Machine-learning estimates, not calculations

Formula	Theory	Remark	Ideal work of separation [J/m²]
CaTi2O4(001) on a SrO2(001) substrate	surrogate r2SCAN+rVV10	this method failed a lab check: work of separation	1.24
Im-3m Li(100) on Fm-3m SrF2(110)	surrogate r2SCAN+rVV10	this method failed a lab check: work of separation	0.69
TiN(001)/orthorhombic perovskite-type LaScO3(010) stack	surrogate r2SCAN+rVV10	this method failed a lab check: a work of adhesion's change between two substrates	1.59
TiS2(0001) on a CaI2(0001) substrate	surrogate r2SCAN+rVV10	-	0.22
ZnAl2O4(100) on an AlInAs2(112) [zincblende (110)] substrate	surrogate r2SCAN+rVV10	-	2.05
Pm-3m Ca3BiN(100) on Fm-3m NaBr(110)	surrogate r2SCAN+rVV10	-	0.46
Bi(0001)/TiO2(001) (brookite type) stack	surrogate r2SCAN+rVV10	this method failed a lab check: a work of adhesion's change between two substrates	0.32
Pd(111)/cuprite-type Cu2O(111) stack	surrogate r2SCAN+rVV10	this method failed a lab check: a work of adhesion's change between two substrates	2.2
R-3c Ni3C(01-12) on Pna21 BeSiN2(010)	surrogate r2SCAN+rVV10	this method failed a lab check: work of separation	2.9
BaGeF6(01-12) on a MgWO4(110) substrate	surrogate r2SCAN+rVV10	-	1.03
La(111) on Ga2O3(11−20) (corundum structure)	surrogate r2SCAN+rVV10	this method failed a lab check: a work of adhesion's change between two substrates	3.21
Cmcm HfTe5(010) on Im-3m Fe(110)	surrogate r2SCAN+rVV10	-	1.52
LaPt2(110) on a CdZnTe2(100) [zincblende (110)] substrate	surrogate r2SCAN+rVV10	this method failed a lab check: work of separation	1.22
Ta2Se3(10-1) on a MgAg(110) substrate	surrogate r2SCAN+rVV10	-	0.83
Pm-3n W(100) on P6/mmm ScB2(11-20)	surrogate r2SCAN+rVV10	-	4.78
CuS2(100) on a SiS2(010) substrate	surrogate r2SCAN+rVV10	this method failed a lab check: work of separation	0.33
Tc(0001) on a Pd3Te2(010) substrate	surrogate r2SCAN+rVV10	-	3.01
KMgH3(100) on a LaCuOS(001) substrate	surrogate r2SCAN+rVV10	-	0.98
ScSe(100) on a CaWO4(001) substrate	surrogate r2SCAN+rVV10	this method failed a lab check: work of separation	1.01
P-31c Ti3O(10-10) on P63/mmc BN(0001)	surrogate r2SCAN+rVV10	this method failed a lab check: work of separation	0.58
Cmcm FeAl6(001) on Pnma Ni2Si(001)	surrogate r2SCAN+rVV10	-	3.42
PrH2(110) on a ZrS(001) substrate	surrogate r2SCAN+rVV10	-	0.94
Fm-3m TaC(100) on I41md NbAs(001)	surrogate r2SCAN+rVV10	-	3.2
Au(111) on a NdMg2(111) substrate	surrogate r2SCAN+rVV10	-	2.82
Pnma Ni3B(010) on I41/amd WB(001)	surrogate r2SCAN+rVV10	-	5.5
P63/mmc La(0001) on P63/mmc Ti2GaC(0001)	surrogate r2SCAN+rVV10	-	2.8
Cu(100) on an AlN(10-10) substrate	surrogate r2SCAN+rVV10	this method failed a lab check: work of separation	2.17
RbBr(110) on a Sc2O3(110) substrate	surrogate r2SCAN+rVV10	-	0.54
Pm-3m CoGa(110) on P4/mmm SrNb4O6(001)	surrogate r2SCAN+rVV10	-	1.49
NbIr3(111) on a GdGaO3(110) substrate	surrogate r2SCAN+rVV10	this method failed a lab check: work of separation	2.31
Cmcm NiB(010) on P-62m NaO(10-10)	surrogate r2SCAN+rVV10	this method failed a lab check: work of separation	1.27
CoB(210) on a MnPt(001) substrate	surrogate r2SCAN+rVV10	-	4.16